Estimated by a model fitted to DFT

[estimated HSE06] monoclinic HfO2 (P21/c), Ba_Hf-C_i pair: binding energy associated with Ba_Hf(-2) + C_i(0) → Ba_Hf–C_i(-2) = 0.93 eV